Predictions of a model fitted to DFT:

Calculations on Cu2GaAlS4 (I-42m) (at T = 300 K) with ML-r2SCAN+rVV10 yield an isotopically pure lattice thermal conductivity of 9.5 W/(m K).
Calculations on Ba3Si2Se2 (P21/m) with ML-r²SCAN yield an electronic contribution to the dielectric constant of 6.41.
Calculations on monolayer MoTe2 on NbSe2 with ML-r2SCAN+rVV10 yield an unrelaxed work of adhesion of 0.35 J m-2.
With ML-HSE06 + SOC, we obtain for the junction between InAs1−xPx (x = 0.8125) and In0.25Ga0.75As0.5625Sb0.4375, (001) orientation, at the in-plane lattice constant of InP (remark: this method failed a lab check) a valence band offset ΔE_v (positive if lower in the second layer) of -0.74 eV.